Surrogate-model predictions

With ML-r2SCAN+rVV10, we obtain for CuAu(101) on Mo2C(101) (ζ-Fe2N structure) (remark: this method has passed no lab check, and failed one on pairs that react) an interfacial cleavage energy of 2.9 J/m^2.
With ML-r2SCAN+rVV10, we obtain for Cr(110) grown on TaRu(110) a work of separation (WoS) of 4.6 J/m^2.
Calculations on Ti2N(210) grown on Ta2B(001) with ML-r2SCAN+rVV10 yield a work of separation (WoS) of 4.4 J/m^2.
With ML-r2SCAN+rVV10, we obtain for Cmcm YGe(111) on P63/mmc Re(0001) a work of separation (WoS) of 3.1 J/m^2.
Calculations on a Ni(001) coating on anti-CdI2-type Nb2C(0001) with ML-r2SCAN+rVV10 (remark: this method has passed no lab check, and failed one on pairs that react) yield an interfacial cleavage energy of 5.3 J/m^2.
With ML-r2SCAN+rVV10, we obtain for cubic GaN(110) grown on Ca4As2O(101) a work of separation (WoS) of 1.4 J/m^2.
With ML-r2SCAN+rVV10, we obtain for YB2(10-11) grown on TiSi2(021) (Cmcm) a work of separation (WoS) of 2.3 J/m^2.
With ML-r2SCAN+rVV10, we obtain for P-6m2 ZrTe(10-11) on Pnnm CrB4(001) a work of separation (WoS) of 3 J/m^2.
Calculations on Pnma SrGd2O4(001) on P21/c HfO2(10-1) with ML-r2SCAN+rVV10 yield a work of separation (WoS) of 1.5 J/m^2.
Calculations on MoC(10-10) grown on CoGe2(110) with ML-r2SCAN+rVV10 yield a work of separation (WoS) of 3.7 J/m^2.
With ML-r2SCAN+rVV10, we obtain for P63/mmc Ti(10-11) on Fm-3m GeTe(100) (remark: this method failed a lab check: work of separation) a work of separation (WoS) of 2.9 J/m^2.
Calculations on Fm-3m Cu(100) on P-3m1 Nd2O3(0001) with ML-r2SCAN+rVV10 (remark: this method failed a lab check: work of separation) yield a work of separation (WoS) of 1 J/m^2.
With ML-r2SCAN+rVV10, we obtain for Ta(111) grown on Cr3Si(111) a work of separation (WoS) of 5.3 J/m^2.
Calculations on HoS(100) grown on ZrSiS(001) with ML-r2SCAN+rVV10 yield a work of separation (WoS) of 1 J/m^2.
Calculations on MnF2(110) grown on SiO2(100) (P4_12_12) with ML-r2SCAN+rVV10 yield a work of separation (WoS) of 1.9 J/m^2.
With ML-r2SCAN+rVV10, we obtain for Fm-3m Co(100) on P212121 ZnO2H2(001) (remark: this method failed a lab check: work of separation) a work of separation (WoS) of 1.4 J/m^2.
Calculations on MgAl2O4(111) grown on MgB9N(0001) with ML-r2SCAN+rVV10 yield a work of separation (WoS) of 2.9 J/m^2.
With ML-r2SCAN+rVV10, we obtain for a Ti(0001) coating on SiO2(101) (α-cristobalite type) (remark: this method failed a lab check: a work of adhesion's change between two substrates) an interfacial cleavage energy of 1.8 J/m^2.
Calculations on a Co(0001) coating on zircon-type YPO4(100) with ML-r2SCAN+rVV10 (remark: this method failed a lab check: a work of adhesion's change between two substrates) yield an interfacial cleavage energy of 0.8 J/m^2.
With ML-r2SCAN+rVV10, we obtain for YbIn(100) grown on V2B3(010) a work of separation (WoS) of 3.1 J/m^2.
Calculations on YB6(110) grown on HfS3(001) with ML-r2SCAN+rVV10 (remark: this method failed a lab check: work of separation) yield a work of separation (WoS) of 1.1 J/m^2.
With ML-r2SCAN+rVV10, we obtain for LiPd(10-10) grown on Co2MnSi(110) a work of separation (WoS) of 3.8 J/m^2.
Calculations on CaZrO3(010) grown on RbH(110) with ML-r2SCAN+rVV10 yield a work of separation (WoS) of 1.3 J/m^2.
Calculations on Pm-3m PrB6(111) on P21/m ZrS3(001) with ML-r2SCAN+rVV10 (remark: this method failed a lab check: work of separation) yield a work of separation (WoS) of 0.6 J/m^2.